# A fitted model's guesses for possibly hypothetical materials

1. C7Ag5Cl2N3 (P-1): ML-r2SCAN+rVV10 effective mass of electrons 1.4 m0
2. Tl2CePuS4 (P2/m, #10): ML-r2SCAN+rVV10 effective mass of electrons 10 m0
3. CaAg2MgF6 (P2_1/c, #14): ML-r²SCAN effective mass of electrons 0.5 m0
4. MgInAlO4 (P2/m, #10): ML-r²SCAN effective mass of electrons 0.3 m0
5. LaBi3O6 (P-1, #2): ML-r²SCAN effective mass of electrons 1.0 m0
6. CaGdCuTe2S (Cmcm): ML-r2SCAN+rVV10 effective mass of electrons 0.5 m0
7. CsLaMo2O8 (I-4): ML-r²SCAN effective mass of electrons 2.6 m0
8. C7H7MnN7O (Cc): ML-r2SCAN+rVV10 effective mass of electrons 10 m0
9. CsGaP2Se5S2 (C2, #5): ML-r2SCAN+rVV10 effective mass of electrons 0.9 m0
10. Ag2Hf(PO4)2 (P-3, #147): ML-r²SCAN effective mass of electrons 0.6 m0
11. CH6ClN2NaO2 (Pmn2_1, #31): ML-r2SCAN+rVV10 effective mass of electrons 0.6 m0
12. Ag3PSe3 (R3c, #161): ML-r²SCAN effective mass of electrons 0.4 m0
13. ScTi2AlCr2O9 (P1, #1): ML-r2SCAN+U effective mass of electrons 7 m0
14. H26C23S2N11O8F3 (P-1): ML-r2SCAN+rVV10 effective mass of electrons 14 m0
15. Sr2ScAsO6 (P2_1/m, #11): ML-r²SCAN effective mass of electrons 0.6 m0
16. Si15H12N2O4S (P-1): ML-r2SCAN+rVV10 effective mass of electrons 2.2 m0
17. SiCO4 (Aea2): ML-HSE06 with spin-orbit coupling where it matters, over all directions effective mass of electrons 0.7 m0
18. CaZnGe2O6 (C2/c, #15): ML-r²SCAN effective mass of electrons 0.4 m0
19. BaCu3V2O8(OH)2 (P2_1, #4): ML-r²SCAN effective mass of electrons 13 m0
20. BaZn2Ge2O7 (Imm2, #44): ML-r²SCAN effective mass of electrons 0.4 m0
21. Rb2LaLuS4 (P-42m): ML-r2SCAN+rVV10 effective mass of electrons 0.7 m0
22. CuGaF5 (Immm, #71): ML-r2SCAN+U effective mass of electrons 12 m0
23. CsGa3F8 (P4/nmm, #129): ML-r2SCAN+rVV10 effective mass of electrons 0.9 m0
24. ThTi2O6 (C2/c, #15): ML-r²SCAN effective mass of electrons 5 m0
25. Mg2ZnSe2S (Cmc2_1, #36): ML-r²SCAN effective mass of electrons 0.22 m0
26. KNa7Cd2P4 (C2, #5): ML-r2SCAN+rVV10 effective mass of electrons 0.18 m0
27. Ca4SI6 (C2/m): ML-r2SCAN+rVV10 effective mass of electrons 0.9 m0
28. Ba3TiRuO6 (P-1, #2): ML-r²SCAN effective mass of electrons 2.1 m0
29. Ba3ScSb3 (P6_522, #179): ML-r2SCAN+rVV10 effective mass of electrons 1.3 m0
30. C32H36Ge2 (P2_1/m, #11): ML-r2SCAN+rVV10 effective mass of electrons 3 m0
31. Sc2AgMo3W2O16 (P-31c): ML-r2SCAN+U effective mass of electrons 3 m0
32. Al4Zn2Te2AsN3 (P2_1/m, #11): ML-r2SCAN+rVV10 effective mass of electrons 0.4 m0